Rough figures, taken from calculations and perturbed at random

approximate HSE06 gives S replacing a C atom paired with a vacant C site in diamond a transition level for -1/-2 relative to the VBM of 4.66 eV.
approximate HSE06 gives the N_O-Ti_Mg complex in rock-salt MgO a thermodynamic charge transition level (+2/+1) from the valence band of 0.22 eV.
approximate HSE06 predicts that Pt occupying one Si site in the first coordination shell of an extra C atom between lattice sites in diamond cubic Si (remark: Pt_Si–C_i(0) can rearrange into a lower defect; the host may rearrange around Pt_Si–C_i(0); Pt_Si–C_i can rearrange into a lower defect) has a E(+1/0) − E_VBM of -0.48 eV.
approximate HSE06 gives the nearest-neighbour pair of an interstitial O atom and a single Ta atom replacing Hf in Hf0.5Zr0.5O2 in hafnia's polar orthorhombic form, with Hf and Zr in alternate (001) planes a +1/-1 charge-state transition energy above the VBM of 2.15 eV.
approximate HSE06 gives the Al_Sn-In_Sn complex in rutile SnO2 (remark: the host may rearrange around Al_Sn–In_Sn(+1)) a ε(+1/0) above the valence band maximum of 1.07 eV.
approximate HSE06 predicts that Sc at a site normally held by Zr adjacent to N substituting for O in monoclinic ZrO2 [P21/c] (remark: the host may rearrange around N_O–Sc_Zr(+3)) has a transition level above valence band (+3/+2) of 1.82 eV.
approximate HSE06 gives the Mg_Al substitutional defect adjacent to C at a site normally held by Al in α-Al2O3 [R-3c] a (+3/+2) level measured from the valence band maximum of 0.08 eV.
approximate HSE06 gives C on the O site in hexagonal La2O3 a transition level above valence band (-1/-2) of 3.23 eV.